# Machine-learning estimates for known or invented materials

Calculations on amorphous Zr17Ti10.5Ba8.7O63.8 with ML-r2SCAN meta-GGA (remark: a learned potential made the glass) yield a zero-frequency dielectric constant of 19.7.
With ML-r2SCAN meta-GGA, we obtain for amorphous Zn58In22Cr10Sn10 oxide (remark: a learned potential made the glass) a zero-frequency dielectric constant of 14.8.
Calculations on amorphous Zn22As5Te73 with ML-r2SCAN meta-GGA (remark: a learned potential made the glass) yield a zero-frequency dielectric constant of 26.1.
With ML-r2SCAN meta-GGA, we obtain for amorphous gallium-germanium-selenium (11 at.% Ga, 24 at.% Ge and 65 at.% Se) (remark: a learned potential made the glass) a zero-frequency dielectric constant of 9.7.
With ML-r2SCAN meta-GGA, we obtain for amorphous Zn33.5Mg16.5O50 (remark: a learned potential made the glass) a zero-frequency dielectric constant of 11.0.
With ML-r2SCAN meta-GGA, we obtain for amorphous La68Ba24Zr8 oxide (remark: a learned potential made the glass) a zero-frequency dielectric constant of 23.2.
Calculations on amorphous Sn64In24Si12 oxide with ML-r2SCAN meta-GGA (remark: a learned potential made the glass) yield a zero-frequency dielectric constant of 13.8.
With ML-r2SCAN meta-GGA, we obtain for amorphous Ti23.9Y11.3O64.8 (remark: a learned potential made the glass) a zero-frequency dielectric constant of 26.5.
Calculations on amorphous Ti36S32B17Si15 oxynitride with 21% N with ML-r2SCAN meta-GGA (remark: a learned potential made the glass) yield a zero-frequency dielectric constant of 11.2.
Calculations on amorphous In13.5Ga12Si7.9Sn4.1O62.4 with ML-r2SCAN meta-GGA (remark: a learned potential made the glass) yield a zero-frequency dielectric constant of 11.5.
With ML-r2SCAN meta-GGA, we obtain for amorphous Hf32.9Al8.7O17.5N40.9 (remark: a learned potential made the glass) a zero-frequency dielectric constant of 23.0.
Calculations on amorphous Hf34.6Li7.6O27.8N30.1 with ML-r2SCAN meta-GGA (remark: a learned potential made the glass) yield a zero-frequency dielectric constant of 23.2.